Mg2Cu3Si(10-10) surface (space group P63/mmc) was studied in ML-DFT-r2SCAN, where its electron work function equals 4.0 eV.

Within ML-DD-RSH-CAM, substitutional potassium on the barium site (K_Ba) in BaCa5S6 (space group C2/m) (remark: further charges may be stable) is found to have a (1-/0) CTL above the VBM of 0.6 eV.

TbZr3Ir2 (space group Pmc21) was studied in ML-DFT-r2SCAN, where its plasma frequency equals 2.6 eV.

Calcium diffusion via vacancies in CaTi2O4 (space group Cmcm) (ion charge: 2, path: the easiest) was studied in ML-HSE06 on a learned potential's paths, where its Em equals 1.5 eV.

HfV2Al2 (space group P-3m1) was studied in ML-DFT-HSE06, where its estimated E_gap equals 0.0 eV.

dicalcium silicate (Ca2SiO4) (space group Imma) was studied in ML-DFT-r2SCAN, where its ε(0) equals 9.

AgMgF3 (space group Pm-3m) was studied in ML-DFT-r2SCAN (remark: without LO-TO splitting), where its ω_max(Γ) equals 480 cm^-1.

MgB12N2(211) surface (space group Imma) (from the bulk band edges) was studied in ML-DFT-HSE06, where its valence band maximum below the vacuum level equals 5.8 eV.